Machine-learning estimates, not calculations

Compound; Symmetry; Case; Functional; Result
3C-CSi; F4̄3m; platinum atom occupying a silicon lattice site neighboring cobalt at an interstitial site; ML-predicted HSE06; association energy (positive if bound) for Pt_Si⁰ + Coᵢ⁺¹ ⇌ (Pt_Si-Coᵢ)⁺¹ 1.28 eV
HfZrO4; Pc; La on Hf's site next to interstitial F, an ordered alloy; ML-estimated HSE06; association energy (positive if bound) for neutral defects 1.5 eV
bixbyite In₂O₃; -; magnesium atom occupying an indium lattice site neighboring potassium at an interstitial site; estimated HSE06; association energy (positive if bound) for Mg_In⁻¹ + Kᵢ⁺¹ ⇌ (Mg_In-Kᵢ)⁰ 0.69 eV
GaN; -; copper atom occupying a gallium lattice site neighboring a magnesium atom occupying a gallium lattice site; estimated HSE06; association energy (positive if bound) for Cu_Ga⁻² + Mg_Ga⁻¹ ⇌ (Cu_Ga-Mg_Ga)⁻³ -0.91 eV
tetragonal SrTiO3; I4/mcm; Cd on Sr's site next to interstitial Cl; ML-HSE06; association energy (positive if bound) for E_F at the CBM 0.25 eV
zircon-type O₄SiZr; -; tin atom occupying a zirconium lattice site neighboring an yttrium atom occupying a zirconium lattice site; ML-estimated HSE06; association energy (positive if bound) for Sn_Zr⁻² + Y_Zr⁻¹ ⇌ (Sn_Zr-Y_Zr)⁻³ -0.49 eV
C; Fd-3m; Cl on C's site next to Si on C's site; ML-estimated HSE06; association energy (positive if bound) for E_F at the CBM 0.94 eV
orthorhombic HfO₂; Pca2₁; iron atom occupying a hafnium lattice site neighboring lithium at an interstitial site; estimated HSE06; association energy (positive if bound) for E_F at midgap 0.59 eV
2H-MoS2; P63/mmc; Nb on Mo's site next to W on Mo's site; estimated HSE06; association energy (positive if bound) for Nb_Mo⁻¹ + W_Mo⁰ ⇌ (Nb_Mo-W_Mo)⁻¹ -0.13 eV
tetragonal rutile O₂Sn; -; gallium atom occupying an oxygen lattice site neighboring a lanthanum atom occupying a tin lattice site; ML-estimated HSE06; association energy (positive if bound) for Ga_O⁺⁵ + La_Sn⁻¹ ⇌ (Ga_O-La_Sn)⁺⁴ 3.01 eV
monoclinic O₂Zr; -; chlorine atom occupying an oxygen lattice site neighboring nickel at an interstitial site; surrogate HSE06; association energy (positive if bound) for Cl_O⁰ + Niᵢ⁻¹ ⇌ (Cl_O-Niᵢ)⁻¹ 0.78 eV
Si; -; substitutional bismuth impurity neighboring beryllium at an interstitial site; ML-estimated HSE06; association energy (positive if bound) for neutral defects 0.46 eV
TeZn; -; niobium atom occupying a zinc lattice site neighboring cobalt at an interstitial site; estimated HSE06; association energy (positive if bound) for Nb_Zn⁺¹ + Coᵢ⁺¹ ⇌ (Nb_Zn-Coᵢ)⁺² -0.17 eV
anatase TiO2; I41/amd; interstitial Fe next to interstitial H; ML-predicted HSE06; association energy (positive if bound) for Feᵢ⁺¹ + Hᵢ⁺¹ ⇌ (Feᵢ-Hᵢ)⁺² -0.07 eV
zircon-type HfO₄Si; -; indium atom occupying a hafnium lattice site neighboring a titanium atom occupying a silicon lattice site; ML-predicted HSE06; association energy (positive if bound) for In_Hf⁰ + Ti_Si⁰ ⇌ (In_Hf-Ti_Si)⁰ 0.31 eV
AsGa; -; nitrogen atom occupying an arsenic lattice site neighboring a titanium atom occupying a gallium lattice site; estimated HSE06; association energy (positive if bound) for E_F at the CBM 0.34 eV
h-BN; P63/mmc; Sn on B's site next to interstitial Co; ML-HSE06; association energy (positive if bound) for Sn_B⁰ + Coᵢ⁺¹ ⇌ (Sn_B-Coᵢ)⁺¹ 1.34 eV
theta-Al₂O₃; -; germanium atom occupying an aluminum lattice site neighboring a phosphorus atom occupying an aluminum lattice site; ML-HSE06; association energy (positive if bound) for Ge_Al⁻¹ + P_Al⁰ ⇌ (Ge_Al-P_Al)⁻¹ 0.66 eV
AlN; -; niobium atom occupying an aluminum lattice site neighboring a silicon atom occupying an aluminum lattice site; estimated HSE06; association energy (positive if bound) for Nb_Al⁻¹ + Si_Al⁺¹ ⇌ (Nb_Al-Si_Al)⁰ 0.76 eV
MgO; -; phosphorus atom occupying a magnesium lattice site neighboring chromium at an interstitial site; estimated HSE06; association energy (positive if bound) for P_Mg⁺¹ + Crᵢ⁺¹ ⇌ (P_Mg-Crᵢ)⁺² 0.86 eV
zinc-blende GaSb; F-43m; F on Sb's site next to a vacancy of Sb; estimated HSE06; association energy (positive if bound) for F_Sb⁰ + V_Sb⁺¹ ⇌ (F_Sb-V_Sb)⁺¹ 0.88 eV
OZn; -; gallium atom occupying a zinc lattice site neighboring an iodine atom occupying an oxygen lattice site; estimated HSE06; association energy (positive if bound) for Ga_Zn⁺¹ + I_O⁺¹ ⇌ (Ga_Zn-I_O)⁺² -0.68 eV
α-quartz GeO2; P3121; Al on Ge's site next to Na on Ge's site; estimated HSE06; association energy (positive if bound) for Al_Ge⁰ + Na_Ge⁺² ⇌ (Al_Ge-Na_Ge)⁺² 1.64 eV
zinc-blende InP; F-43m; S on P's site next to interstitial Na; estimated HSE06; association energy (positive if bound) for S_P⁺¹ + Naᵢ⁺¹ ⇌ (S_P-Naᵢ)⁺² -0.42 eV
α-BeO; -; sodium atom occupying a beryllium lattice site neighboring a phosphorus atom occupying a beryllium lattice site; surrogate HSE06; association energy (positive if bound) for neutral defects 6.82 eV
beta-N₄Si₃; P6₃/m; germanium atom occupying a silicon lattice site neighboring a sulfur atom occupying a nitrogen lattice site; estimated HSE06; association energy (positive if bound) for E_F at the CBM -0.02 eV
alpha-quartz O₂Si; P3₂21; hafnium atom occupying a silicon lattice site neighboring a sulfur atom occupying an oxygen lattice site; ML-estimated HSE06; association energy (positive if bound) for neutral defects 0.08 eV